Estimated by a model fitted to DFT

At the ML-r²SCAN+rVV10 level, the TaGe2 (10-11) [P6222]/LuMg (100) [Pm-3m] interface shows an ideal work of separation (W_sep) of 3.46 J m⁻².
At the ML-r²SCAN+rVV10 level, the LaSn3 (100) [Pm-3m]/BaTe2 (112) [I4/mcm] interface (remark: this method failed a lab check: work of separation) shows an ideal work of separation (W_sep) of 0.94 J m⁻².
According to ML-r²SCAN+rVV10, the NiSi (111) [Pnma]/RbHoSe2 (10-14) [R-3m] interface (remark: this method failed a lab check: work of separation) has an ideal work of separation (W_sep) of 1.07 J m⁻².
According to ML-r²SCAN+rVV10, the BeS (110) [F-43m]/RbTmO2 (10-14) [R-3m] interface has an ideal work of separation (W_sep) of 0.67 J m⁻².
At the ML-r²SCAN+rVV10 level, the Ti3InN (111) [Pm-3m]/LaB6 (111) [Pm-3m] interface shows an ideal work of separation (W_sep) of 3.52 J m⁻².
At the ML-r²SCAN+rVV10 level, the CaAg (001) [Cmcm]/Ti5Te4 (110) [I4/m] interface shows an ideal work of separation (W_sep) of 1.01 J m⁻².
According to ML-r²SCAN+rVV10, the Pd7Se2 (001) [P21/c]/AlInP2 (100) [P-4m2] [zincblende (110)] interface (remark: this method failed a lab check: work of separation) has an ideal work of separation (W_sep) of 2.11 J m⁻².
According to ML-r²SCAN+rVV10, the MgH2 (100) [P42/mnm]/ZnSb2O6 (100) [P42/mnm] interface has an ideal work of separation (W_sep) of 2.58 J m⁻².
According to ML-r²SCAN+rVV10, the LaMg2 (110) [Fd-3m]/V3Sb (110) [Pm-3n] interface has an ideal work of separation (W_sep) of 3.04 J m⁻².
According to ML-r²SCAN+rVV10, the IrO2 (110) [P42/mnm]/NbSe2 (0001) [P63/mmc] interface has an ideal work of separation (W_sep) of 0.51 J m⁻².
At the ML-r²SCAN+rVV10 level, the InGaP2 (112) [P-4m2] [zincblende (110)]/VFeSb (110) [F-43m] interface shows an ideal work of separation (W_sep) of 2.52 J m⁻².
According to ML-r²SCAN+rVV10, the Ti6Ge5 (011) [Ibam]/Pt2Si (100) [I4/mmm] interface has an ideal work of separation (W_sep) of 3.37 J m⁻².
At the ML-r²SCAN+rVV10 level, the TmAu (100) [Pm-3m]/IrF3 (10-14) [R-3c] interface (remark: this method failed a lab check: work of separation) shows an ideal work of separation (W_sep) of 5.17 J m⁻².
At the ML-r²SCAN+rVV10 level, the Nb3S4 (11-20) [P63/m]/In (101) [I4/mmm] interface shows an ideal work of separation (W_sep) of 0.91 J m⁻².
At the ML-r²SCAN+rVV10 level, the Pd (111) [Fm-3m]/Nb5Si3 (110) [I4/mcm] interface shows an ideal work of separation (W_sep) of 4.64 J m⁻².
According to ML-r²SCAN+rVV10, R-3m Al4C3(0001) on P63/mmc K3Sb(0001) has an ideal work of separation (W_sep) of 0.45 J m⁻².
According to ML-r²SCAN+rVV10, Fm-3m Au(100) on C2/m CuAl(10-1) has an ideal work of separation (W_sep) of 2.88 J m⁻².
At the ML-r²SCAN+rVV10 level, the Sr (0001) [P63/mmc]/Cu3Al (001) [Pmmn] interface shows an ideal work of separation (W_sep) of 1.96 J m⁻².
According to ML-r²SCAN+rVV10, Nb (110) deposited on rutile-structured OsO2 (110) (remark: this method has passed no lab check, and failed one on pairs that react) has a separation work of 4.31 J m⁻².
According to ML-r²SCAN+rVV10, the IrO2 (110) [P42/mnm]/ZrCoBi (110) [F-43m] interface (remark: this method failed a lab check: work of separation) has an ideal work of separation (W_sep) of 3.16 J m⁻².
At the ML-r²SCAN+rVV10 level, the ZrAl3 (001) [I4/mmm]/Co2FeAl (100) [Fm-3m] interface shows an ideal work of separation (W_sep) of 5.61 J m⁻².
At the ML-r²SCAN+rVV10 level, the Ga2Se3 (010) [Cc]/Na3OCl (110) [Pm-3m] interface shows an ideal work of separation (W_sep) of 0.82 J m⁻².
At the ML-r²SCAN+rVV10 level, Pb (111) deposited on Mo-terminated A15-structured Mo3Si (001) (remark: this method has passed no lab check, and failed one on pairs that react) shows a separation work of 2.13 J m⁻².
At the ML-r²SCAN+rVV10 level, the Pm (0001) [P63/mmc]/TiB (210) [Pnma] interface shows an ideal work of separation (W_sep) of 2.81 J m⁻².